Approximate values from a learned model for possibly hypothetical materials (not calculations).

ML-r2SCAN meta-GGA gives Ta₃Nb₃Ni₃Pt₂Rh (space group C2/m, #12) a ħω_p of 4.03 eV.

ML-r2SCAN meta-GGA predicts that the (0001) surface plane of Mn₃ZrO₆ (space group R-3, #148) has a valence band maximum below the vacuum level of 4.29 eV.

ML-r2SCAN+rVV10 predicts that the neutral Mg vacancy in Mg₃InBi (space group P-1, #2) (Mg-rich) has an energy of formation of 0.33 eV.

ML-r2SCAN meta-GGA gives Tc₃Y on top of ZrO₂ (remark: a learned potential made the glass; this method failed a lab check) an effective gate work function φ_m,eff of 3.67 eV.